Estimated by a model fitted to DFT

TiSb2(112) [I4/mcm] covered by Hf(0001) [P6_3/mmc] by ML-r²SCAN+rVV10 => ideal work of separation (W_sep) 3.29 J m⁻²
LaCrO3(100) [Pnma] covered by CaP(10-10) [P-62m] by ML-r²SCAN+rVV10 => ideal work of separation (W_sep) 1.64 J m⁻²
AlInP2(100) [P-4m2] [zincblende (110)] covered by Hf5Ge3(10-10) [P6_3/mcm] by ML-r²SCAN+rVV10 (remark: this method failed a lab check: work of separation) => ideal work of separation (W_sep) 2.54 J m⁻²
Pm-3n Mo3Ga(100) on Fm-3m HoS(100) by ML-r²SCAN+rVV10 => ideal work of separation (W_sep) 2.11 J m⁻²
Si(111) [Fd-3m] covered by Nb5N6(0001) [P6_3/mcm] by ML-r²SCAN+rVV10 (remark: this method failed a lab check: work of separation) => ideal work of separation (W_sep) 2.52 J m⁻²
SrZrO3(010) [Pnma] covered by CuInO2(11-20) [R-3m] by ML-r²SCAN+rVV10 => ideal work of separation (W_sep) 1.36 J m⁻²
ScB2(0001) [P6/mmm] covered by CoSn2(100) [I4/mcm] by ML-r²SCAN+rVV10 => ideal work of separation (W_sep) 2.47 J m⁻²
Pm-3n Nb3Pt(110) on P63/mmc Ti2AlN(0001) by ML-r²SCAN+rVV10 => ideal work of separation (W_sep) 4.95 J m⁻²
Ir3Ge7(110) [Im-3m] covered by Sb2Te(0001) [P-3m1] by ML-r²SCAN+rVV10 => ideal work of separation (W_sep) 1.18 J m⁻²
ScSi(010) [Cmcm] covered by Mo3Ge(110) [Pm-3n] by ML-r²SCAN+rVV10 => ideal work of separation (W_sep) 3.69 J m⁻²
Im-3m Fe(110) on R-3m HgIn(10-14) by ML-r²SCAN+rVV10 => ideal work of separation (W_sep) 2.48 J m⁻²
MgMoO4(110) [C2/m] covered by KN3(112) [I4/mcm] by ML-r²SCAN+rVV10 => ideal work of separation (W_sep) 0.47 J m⁻²